ML-r²SCAN+rVV10 predicts that TlGeLu2Cl8 in P-3m1 has an electron mass (in the ab plane) of 1.20 m_e.
ML-r2SCAN gives SrYAlTiO6 in P42/n an electron mass (in the ab plane) of 2.10 m_e.
ML-r²SCAN+rVV10 gives RbKCs2Te2 in P4mm an electron mass (in the ab plane) of 0.32 m_e.
ML-r²SCAN+rVV10 gives K2Na2TeS in P4mm an electron mass (in the ab plane) of 0.30 m_e.
ML-r²SCAN+rVV10 gives GdAgSe2 in P-421m, No. 113 an electron mass (in the ab plane) of 0.48 m_e.
ML-r2SCAN predicts that KTmO2 in R-3m, No. 166 has an electron mass (in the ab plane) of 0.61 m_e.
ML-r2SCAN gives RbBa2Nb3O10 in P4/mmm an electron mass (in the ab plane) of 0.30 m_e.
ML-r²SCAN+U gives Cs3NaFe2O9 in P3m1, No. 156 an electron mass (in the ab plane) of 12.1 m_e.